Ca2 Pd4 Sb1 Sn3 (P$\bar{4}$m2) by ML-DFT-r2SCAN -> estimated band gap E$_{g}$ 0.0 eV
Ag1 Al3 Mg4 (Pnma) by ML-DFT-r2SCAN -> estimated band gap E$_{g}$ 0.0 eV
Cu3 Nd4 Sb8 (I$\bar{4}$2m) by ML-DFT-r2SCAN (remark: 4f levels left out) -> estimated band gap E$_{g}$ 0.0 eV
Cs4ZrTe4 (P21/c) by ML-DFT-r2SCAN -> estimated band gap E$_{g}$ 2.4 eV
Cu1 Sc3 (Cmcm) by ML-r2SCAN+rVV10 -> estimated band gap E$_{g}$ 0.0 eV
Pb2 Rh3 Sn1 Sr3 (Fm$\bar{3}$m) by ML-DFT-r2SCAN -> estimated band gap E$_{g}$ 0.0 eV
Cu1 Hf2 Pt1 Zr2 (P4/mmm) by ML-DFT-r2SCAN -> estimated band gap E$_{g}$ 0.0 eV
Co2 Ge3 Sm3 (Cmcm) by ML-DFT-PBEsol (remark: 4f levels left out) -> estimated band gap E$_{g}$ 0.0 eV
KFe12Sn6 (P-31m) by ML-DFT-r2SCAN -> estimated band gap E$_{g}$ 0.0 eV
Ac1 Br1 Mg1 Sn1 (R$\bar{3}$m) by ML-r2SCAN+rVV10 -> estimated band gap E$_{g}$ 0.9 eV
Zr2Ta3Si4 (Pmmm) by ML-DFT-r2SCAN -> estimated band gap E$_{g}$ 0.0 eV
O28 Pa3 Sc1 Si3 V4 W1 (P1) by ML-r2SCAN+U -> estimated band gap E$_{g}$ 3.1 eV